Machine-learning estimates, not calculations

Strontium incorporated on the gallium sublattice paired with a gallium antisite on the nitrogen site in α-gallium mononitride was studied in ML-hybrid DFT (HSE06) (remark: shallow levels aren't counted), where its transition level above valence band (-1/-2) equals 3.1 eV.
Within ML-estimated hybrid DFT (HSE06), Ta on Zr's site next to a vacancy of O in HfZrO4 (Pc) (an ordered alloy) is found to have a binding energy (positive if they attract) (Ta_Zr(0) + v_O(0) → Ta_Zr–v_O(0)) of 0.56 eV.
Within surrogate hybrid DFT (HSE06), phosphorus incorporated on the zinc sublattice paired with gallium incorporated on the zinc sublattice in zincite (zinc monoxide) is found to have a binding energy (positive if they attract) (Ga_Zn(+1) + P_Zn(+3) → Ga_Zn–P_Zn(+4)) of -1.29 eV.
Within ML-predicted hybrid DFT (HSE06), a hafnium vacancy defect paired with a hafnium antisite on the oxygen site in o-hafnium(IV) oxide (Pca2_1, orthorhombic) is found to have a binding energy (positive if they attract) (Fermi level at mid-gap) of 5.42 eV.
Be on Si's site next to vanadium (V, which isn't a vacancy) on Si's site in 4H-SiC (P63mc) was studied in ML-predicted hybrid DFT (HSE06), where its binding energy (positive if they attract) (Be_Si(-2) + vanadium_Si(0) → Be_Si–vanadium_Si(-2)) equals 0.31 eV.
Bi on C's site next to interstitial Na in C (Fd-3m) was studied in surrogate hybrid DFT (HSE06), where its binding energy (positive if they attract) (Bi_C(-1) + Na_i(+1) + e⁻ → Bi_C–Na_i(-1)) equals 2.02 eV.
Interstitial copper paired with titanium incorporated on the zinc sublattice in zinc-blende ZnS (F-43m, cubic) was studied in estimated hybrid DFT (HSE06), where its binding energy (positive if they attract) (Ti_Zn(+2) + Cu_i(+1) → Ti_Zn–Cu_i(+3)) equals -0.75 eV.
Tungsten incorporated on the zirconium sublattice paired with silicon incorporated on the zirconium sublattice in monoclinic zirconium(IV) oxide was studied in estimated hybrid DFT (HSE06), where its binding energy (positive if they attract) (Si_Zr(-1) + W_Zr(0) → Si_Zr–W_Zr(-1)) equals 0.12 eV.
Mn migration by the interstitial mechanism in In2O3 (Ia-3) (bixbyite, charge +1) was studied in ML-hybrid DFT (HSE06), where its migration barrier equals 0.74 eV.
Within surrogate hybrid DFT (HSE06), molybdenum incorporated on the tungsten sublattice paired with indium incorporated on the tungsten sublattice in 2H-tungsten(IV) selenide (remark: shallow levels aren't counted) is found to have a transition level above valence band (0/-1) of 0.25 eV.
F on O's site next to interstitial Fe in tetragonal SrTiO3 (I4/mcm) was studied in ML-hybrid DFT (HSE06) (remark: shallow levels aren't counted), where its transition level above valence band (+2/+1) equals 3.18 eV.
C on O's site next to Hf on Y's site in cubic Y2O3 (Ia-3) was studied in ML-hybrid DFT (HSE06) (remark: shallow levels aren't counted), where its transition level above valence band (+7/+5) equals 1.9 eV.
Interstitial nitrogen paired with arsenic incorporated on the aluminum sublattice in rhombohedral perovskite lanthanum aluminium oxide was studied in ML-estimated hybrid DFT (HSE06), where its binding energy (positive if they attract) (between neutral defects) equals 1.28 eV.
Within ML-predicted hybrid DFT (HSE06), magnesium incorporated on the germanium sublattice paired with calcium incorporated on the germanium sublattice in argutite (germanium(IV) oxide) is found to have a binding energy (positive if they attract) (Fermi level at the valence band's top) of 1.55 eV.
Silicon incorporated on the aluminum sublattice paired with silicon incorporated on the aluminum sublattice in θ-aluminum(III) oxide (C2/m, monoclinic) was studied in surrogate hybrid DFT (HSE06) (remark: shallow levels aren't counted), where its transition level above valence band (0/-2) equals 6.53 eV.
Interstitial manganese paired with interstitial beryllium in zinc-blende gallium monoarsenide (F-43m, cubic) was studied in estimated hybrid DFT (HSE06), where its binding energy (positive if they attract) (between neutral defects) equals 0.68 eV.
Within ML-hybrid DFT (HSE06), interstitial carbon paired with yttrium incorporated on the aluminum sublattice in wurtzite aluminium nitride (remark: shallow levels aren't counted) is found to have a transition level above valence band (+1/0) of 2.37 eV.
Within ML-estimated hybrid DFT (HSE06), B on Sn's site next to interstitial Cr in rutile SnO2 (P42/mnm) (remark: shallow levels aren't counted) is found to have a transition level above valence band (+3/+2) of 0.12 eV.
Li migration by the vacancy mechanism in Si (Fd-3m) (diamond-cubic, on Si's site, paired with a vacancy of Si, charge +1) was studied in surrogate hybrid DFT (HSE06), where its migration barrier equals 1.48 eV.
Within surrogate DFT (r2SCAN), diffusion of interstitial tantalum in red copper oxide (Pn-3m, cubic) (cuprite, 5+ charge state) is found to have a migration barrier of 1.36 eV.
Within estimated hybrid DFT (HSE06), the oxygen self-interstitial paired with copper incorporated on the silicon sublattice in alpha-quartz silicon(IV) oxide (P3_221, trigonal) (remark: shallow levels aren't counted) is found to have a transition level below conduction band (+1/0) of 6.57 eV.
Within ML-predicted hybrid DFT (HSE06), silicon incorporated on the scandium sublattice paired with lanthanum incorporated on the scandium sublattice in cubic scandium sesquioxide (remark: shallow levels aren't counted) is found to have a transition level above valence band (+1/-1) of 4.96 eV.
Within surrogate DFT (r2SCAN), diffusion of interstitial iodine in germanium (Fd-3m, cubic) (diamond-cubic, 1- charge state) is found to have a migration barrier of 1.31 eV.
Within surrogate hybrid DFT (HSE06), interstitial nitrogen paired with aluminum incorporated on the indium sublattice in CuAu-type In0.5Ga0.5As (an ordered alloy) (remark: shallow levels aren't counted) is found to have a transition level above valence band (+1/0) of 0.25 eV.